Machine-learning estimates, not calculations

I4/m Nb5Te4(100) on P4/mbm Hf3Si2(110) / ML-estimated r2SCAN+rVV10 / work per unit area to separate the interface into two free surfaces: 2.7 J/m^2
Li(110) on LaScO3(100) (orthorhombic perovskite structure) / ML-estimated r2SCAN+rVV10 (remark: this method failed a lab check: a work of adhesion's change between two substrates) / reversible work per unit area to separate the interface into two free surfaces: 1.2 J/m^2
rhombohedral NiS (02-21) covered by hexagonal Ru (10-10) / ML-estimated r2SCAN+rVV10 / work per unit area to separate the interface into two free surfaces: 3.2 J/m^2
LaGaO<sub>3</sub> (120) (orthorhombic perovskite structure) with a RuAl (110) overlayer / ML-estimated r2SCAN+rVV10 (remark: this method failed a lab check: a work of adhesion's change between two substrates) / reversible work per unit area to separate the interface into two free surfaces: 1.7 J/m^2
Fm-3m Al(110) on P6/mmm LaCu2(10-11) / ML-estimated r2SCAN+rVV10 / work per unit area to separate the interface into two free surfaces: 2.5 J/m^2
cubic FeNi<sub>3</sub> (110) covered by tetragonal Nb<sub>5</sub>Se<sub>4</sub> (100) / ML-estimated r2SCAN+rVV10 / work per unit area to separate the interface into two free surfaces: 2.5 J/m^2
Pnnm CaBr2(010) on Pnma Ca2GeO4(101) / ML-estimated r2SCAN+rVV10 / work per unit area to separate the interface into two free surfaces: 1.1 J/m^2
cubic PrB<sub>6</sub> (111) covered by tetragonal Ta<sub>2</sub>Si (112) / ML-estimated r2SCAN+rVV10 / work per unit area to separate the interface into two free surfaces: 3.3 J/m^2